At the ML-r2SCAN+rVV10 with HSE06 band edges level, the hexagonal La(0001)/BaO2(001) contact (remark: this method failed a lab check) shows an n-SBH of 0.86 eV.
At the ML-r2SCAN+rVV10 level, SnBa3Te4 [P4/mmm, No. 123] (300 K) shows a lattice thermal conductivity without isotope scattering of 1.59 W/mK.
At the ML-HSE06 level, Cu3Te4Cl4 [Cmce, No. 64] shows a predicted VBM–CBM gap of 0.99 eV.
According to ML-r2SCANh, Ge2PoO6 [Pnma, No. 62] has an electronic contribution to the dielectric constant of 4.59.
According to ML-r²SCAN, crystalline NbIr on top of a-HfO2, interfacial oxygen 2 nm⁻² (remark: a learned potential made the glass) has an unrelaxed work of adhesion of 3.90 J m-2.
At the ML-r²SCAN level, a-SiO2/(Ti,Li)Ox/a-HfO2 (Ti:Li = 75:25 in the interlayer) (remark: a learned potential made the glass; this method failed a lab check; the HfO2 is largely crystalline) shows a ΔVT of -0.415 V.
According to ML-r²SCAN, post-perovskite calcium ruthenium trioxide has an αV/3 at room temperature of 7.7 ppm/K.
According to ML-r²SCAN, Rb3SiSbO6 [Pnma] has a static εr of 7.7.
According to ML-r²SCAN, Ga3InSr2Ge4 [P-4m2, No. 115] has a formation enthalpy of -0.34 eV/atom.
According to ML-r2SCAN+U, AgV2O2F [P-3m1] has a formation enthalpy of -1.96 eV/atom.
According to ML-r2SCAN with HSE06's shift, amorphous germanium zinc oxide (Ge0.74Zn0.26O1.74) (remark: a learned potential made the glass; this method failed a lab check) has a predicted Tauc gap energy ET of 3.83 eV.
According to ML-r2SCAN+rVV10, actinium sulfide [R-3c, No. 167] has a hole effective mass mp* of 1.97 m_e.